Estimated by a model fitted to DFT

estimated r2SCAN+rVV10 run on film of ditantalum nitride (11-2-1) on niobium monoboride (111) finished: ideal work of separation (W_sep) = 4.47 J m-2
estimated r2SCAN+rVV10 run on film of lithium(111) on YAg(100) finished: ideal work of separation (W_sep) = 1.67 J m-2
estimated r2SCAN+rVV10 run on film of yttrium sesquicarbide (100) on thorium monophosphide (100) finished: ideal work of separation (W_sep) = 1.43 J m-2
estimated r2SCAN+rVV10 run on film of Pt3Ge(211) on SrMg2Bi2(0001) (remark: this method failed a lab check: work of separation) finished: ideal work of separation (W_sep) = 1.95 J m-2
estimated r2SCAN+rVV10 run on Fm-3m YH2(110) on Fm-3m CsF(110) (remark: this method failed a lab check: work of separation) finished: ideal work of separation (W_sep) = 1 J m-2
estimated r2SCAN+rVV10 run on film of ThRh3(111) on lanthanum yttrium oxide (110) (remark: this method failed a lab check: work of separation) finished: ideal work of separation (W_sep) = 2.04 J m-2
estimated r2SCAN+rVV10 run on film of beryllium selenide (111)A on rubidium hexachloroplatinate (111) finished: ideal work of separation (W_sep) = 0.7 J m-2
estimated r2SCAN+rVV10 run on film of nickel subsulfide (21-31) on hexagonal lanthanum(0001) finished: ideal work of separation (W_sep) = 2.83 J m-2
estimated r2SCAN+rVV10 run on ditungsten carbide (101) (ζ-Fe2N structure)/titanium(0001) interface (remark: this method has passed no lab check, and failed one on pairs that react) finished: separation work = 5.39 J m-2
estimated r2SCAN+rVV10 run on Im-3m Ta(100) on Fd-3m La2Sn2O7(100) (remark: this method failed a lab check: work of separation) finished: ideal work of separation (W_sep) = 3.42 J m-2
estimated r2SCAN+rVV10 run on Pm-3m TiTc(111) on P63/mmc Ti3Al(0001) finished: ideal work of separation (W_sep) = 4.76 J m-2
estimated r2SCAN+rVV10 run on film of niobium(111) on lithium peroxide (10-10) (remark: this method failed a lab check: work of separation) finished: ideal work of separation (W_sep) = 5.47 J m-2
estimated r2SCAN+rVV10 run on film of pentatungsten trisilicide (101) on platinum(111) finished: ideal work of separation (W_sep) = 4.91 J m-2
estimated r2SCAN+rVV10 run on film of V3Sb(110) on cubic zirconia(110) (remark: this method failed a lab check: work of separation) finished: ideal work of separation (W_sep) = 3.12 J m-2
estimated r2SCAN+rVV10 run on film of ruthenium aluminide (111) on copper(110) finished: ideal work of separation (W_sep) = 4.41 J m-2
estimated r2SCAN+rVV10 run on film of Sb2TeSe2(0001) on copper zinc silicon sulfide (010) finished: ideal work of separation (W_sep) = 0.3 J m-2
estimated r2SCAN+rVV10 run on P42/ncm AuI(001) on Fm-3m BaSe(100) finished: ideal work of separation (W_sep) = 0.28 J m-2
estimated r2SCAN+rVV10 run on Pnma NiSi(001) on P-6m2 InSe(0001) (remark: this method failed a lab check: work of separation) finished: ideal work of separation (W_sep) = 0.47 J m-2
estimated r2SCAN+rVV10 run on film of aluminum(100) on gold(I) bromide (001) (remark: this method failed a lab check: work of separation) finished: ideal work of separation (W_sep) = 0.32 J m-2
estimated r2SCAN+rVV10 run on film of praseodymium dihydride (110) on ScRh3(111) finished: ideal work of separation (W_sep) = 2.59 J m-2
estimated r2SCAN+rVV10 run on film of Y4C5(110) on Ba2OTe(001) (remark: this method failed a lab check: work of separation) finished: ideal work of separation (W_sep) = 0.63 J m-2
estimated r2SCAN+rVV10 run on film of Co2MnSi(111) on boron arsenide (111)B (remark: this method failed a lab check: work of separation) finished: ideal work of separation (W_sep) = 3.21 J m-2
estimated r2SCAN+rVV10 run on Be(0001) on YTaO4(010) (M′-fergusonite structure) (remark: this method failed a lab check: a work of adhesion's change between two substrates) finished: separation work = 0.7 J m-2
estimated r2SCAN+rVV10 run on film of NaInSe2(01-12) on magnesium iodide (0001) finished: ideal work of separation (W_sep) = 0.17 J m-2
estimated r2SCAN+rVV10 run on P-6m2 ZrTe(10-11) on Fm-3m Al(111) finished: ideal work of separation (W_sep) = 2.1 J m-2
estimated r2SCAN+rVV10 run on film of yttrium monosilicide (010) on pentatitanium trisilicide (10-11) finished: ideal work of separation (W_sep) = 2.58 J m-2
estimated r2SCAN+rVV10 run on Cmcm Y3Ge4(001) on P-31m Ta2N(10-10) finished: ideal work of separation (W_sep) = 3.18 J m-2
estimated r2SCAN+rVV10 run on film of vanadium aluminum carbide (0001) on dysprosium oxytelluride (103) (remark: this method failed a lab check: work of separation) finished: ideal work of separation (W_sep) = 2.29 J m-2
estimated r2SCAN+rVV10 run on film of copper disulfide (110) on magnesium aluminate (110) (remark: this method failed a lab check: work of separation) finished: ideal work of separation (W_sep) = 1.07 J m-2
estimated r2SCAN+rVV10 run on film of titanium aluminide (110) on hexagonal yttrium disilicide (11-20) finished: ideal work of separation (W_sep) = 2.35 J m-2
estimated r2SCAN+rVV10 run on film of Co2MnSn(100) on zirconium(0001) finished: ideal work of separation (W_sep) = 4.66 J m-2
estimated r2SCAN+rVV10 run on Pnma Na2S5(110) on Pnma LaScO3(001) finished: ideal work of separation (W_sep) = 0.68 J m-2